Machine-learning estimates for known or invented materials:

When Al4CaBaO8 (Imm2) is calculated with ML-r2SCAN meta-GGA, the maximum longitudinal phonon frequency at the Gamma point is 966 cm⁻¹.
We ran ML-r2SCAN meta-GGA on AlZnLiS3 (Cmc21) and found that its maximum longitudinal phonon frequency at the Gamma point is 520 cm⁻¹.
When YSO (Y2SiO5) (Pnma) is calculated with ML-r2SCAN meta-GGA, the maximum longitudinal phonon frequency at the Gamma point is 1002 cm⁻¹.
We ran ML-r2SCAN meta-GGA on HfMg3O5 (C2/m) and found that its maximum longitudinal phonon frequency at the Gamma point is 762 cm⁻¹.
We ran ML-r2SCAN meta-GGA on Zn2NCl (I41/acd) and found that its maximum longitudinal phonon frequency at the Gamma point is 749 cm⁻¹.
We ran ML-r2SCAN+rVV10 on TlK3S3 (C2/m) and found that its maximum longitudinal phonon frequency at the Gamma point is 326 cm⁻¹.
We ran ML-r2SCAN meta-GGA on Cr3RbO5 (C2/m) and found that its maximum longitudinal phonon frequency at the Gamma point is 697 cm⁻¹.
When SnCaGa4O8 (Imm2) is calculated with ML-r2SCAN meta-GGA, the maximum longitudinal phonon frequency at the Gamma point is 828 cm⁻¹.
We ran ML-r2SCAN meta-GGA on CdY2O4 (C2/m) and found that its maximum longitudinal phonon frequency at the Gamma point is 670 cm⁻¹.
We ran ML-r2SCAN meta-GGA on MoScSbO6 (Pc) and found that its maximum longitudinal phonon frequency at the Gamma point is 787 cm⁻¹.
We ran ML-r2SCAN meta-GGA on MgSrO2 (P3121) and found that its maximum longitudinal phonon frequency at the Gamma point is 711 cm⁻¹.
We ran ML-r2SCAN+rVV10 on InCsGeTe4 (I-4) and found that its maximum longitudinal phonon frequency at the Gamma point is 229 cm⁻¹.
We ran ML-r2SCAN meta-GGA on Ca3AlCNCl2 (C2/c) and found that its maximum longitudinal phonon frequency at the Gamma point is 798 cm⁻¹.
We ran ML-r2SCAN meta-GGA on Cu2CdCaF8 (Pnnm) and found that its maximum longitudinal phonon frequency at the Gamma point is 570 cm⁻¹.
When Mn5Na8O10 (Cm) is calculated with ML-r2SCAN meta-GGA, the maximum longitudinal phonon frequency at the Gamma point is 624 cm⁻¹.
We ran ML-r2SCAN+U on Pb4FeMg7O16 (P-1) and found that its maximum longitudinal phonon frequency at the Gamma point is 643 cm⁻¹.
When CaTiSi2Se6 (R3) is calculated with ML-r2SCAN+rVV10, the maximum longitudinal phonon frequency at the Gamma point is 485 cm⁻¹.
When SrSb2F12 (P-1) is calculated with ML-r2SCAN+rVV10, the maximum longitudinal phonon frequency at the Gamma point is 710 cm⁻¹.
When CaSrBa3P3F7 (Pc) is calculated with ML-r2SCAN meta-GGA, the maximum longitudinal phonon frequency at the Gamma point is 511 cm⁻¹.
When Tl3Nb2OF9 (P212121) is calculated with ML-r2SCAN+U, the maximum longitudinal phonon frequency at the Gamma point is 846 cm⁻¹.
When Cu7V2Ge2PS12 (P63/mmc) is calculated with ML-r2SCAN meta-GGA, the maximum longitudinal phonon frequency at the Gamma point is 502 cm⁻¹.
When Sc2Tl3Na3F12 (Ia-3d) is calculated with ML-r2SCAN meta-GGA, the maximum longitudinal phonon frequency at the Gamma point is 534 cm⁻¹.
When Ag2HgGeS4 (I-42m) is calculated with ML-r2SCAN meta-GGA, the maximum longitudinal phonon frequency at the Gamma point is 393 cm⁻¹.
We ran ML-r2SCAN+rVV10 on HgAs2 (P63/mmc) and found that its maximum longitudinal phonon frequency at the Gamma point is 265 cm⁻¹.
When FeAl2SrSO4 (P-1) is calculated with ML-r2SCAN meta-GGA, the maximum longitudinal phonon frequency at the Gamma point is 876 cm⁻¹.
We ran ML-r2SCAN meta-GGA on TiBi2O5 (Pnma) and found that its maximum longitudinal phonon frequency at the Gamma point is 874 cm⁻¹.
We ran ML-r2SCAN+rVV10 on ZnNaAs (Pnma) and found that its maximum longitudinal phonon frequency at the Gamma point is 242 cm⁻¹.
When Nb4ZrMg14Ca7O29 (P-1) is calculated with ML-r2SCAN meta-GGA, the maximum longitudinal phonon frequency at the Gamma point is 717 cm⁻¹.
When Ga2FeSe4 (I-42m) is calculated with ML-r2SCAN meta-GGA, the maximum longitudinal phonon frequency at the Gamma point is 277 cm⁻¹.
When YLu3O6 (Cmc21) is calculated with ML-r2SCAN meta-GGA, the maximum longitudinal phonon frequency at the Gamma point is 650 cm⁻¹.
When barium gallate (BaGa2O4) (Pmma) is calculated with ML-r2SCAN meta-GGA, the maximum longitudinal phonon frequency at the Gamma point is 801 cm⁻¹.